Properties predicted by machine learning (not simulated directly).

| compound | symmetry | theory | cohesive energy [eV atom⁻¹] |
|---|---|---|---|
| Cs$_{2}$Ge | C2/c, no. 15 | ML-DFT (r2SCAN) | 1.9 |